Estimated by a model fitted to DFT

With surrogate r²SCAN+rVV10, we obtain for CaF2 (110) covered by Mo2B (001) (remark: this method failed a lab check: work of separation) a work of separation of 0.77 J/m². With surrogate r²SCAN+rVV10, we obtain for GeSe (100) covered by AlO2H (100) a work of separation of 0.3 J/m². With surrogate r²SCAN+rVV10, we obtain for I4/mmm TiGa3(101) on Pm-3m VIr3(100) a work of separation of 4.68 J/m². With surrogate r²SCAN+rVV10, we obtain for Pnma SrRuO3(010) on Fm-3m Pt(110) a work of separation of 2.49 J/m². With surrogate r²SCAN+rVV10, we obtain for F-43m AlAs(110) on I4/m Ba2CaWO6(110) a work of separation of 1.21 J/m². With surrogate r²SCAN+rVV10, we obtain for Fm-3m TiC(100) on P63/mmc Zr(10-11) a work of separation of 3.75 J/m². With surrogate r²SCAN+rVV10, we obtain for TiGa3 (001) covered by Mo2B (101) a work of separation of 4.19 J/m². Calculations on LaGa2 (0001) covered by TiRe (100) with surrogate r²SCAN+rVV10 yield a work of separation of 4 J/m².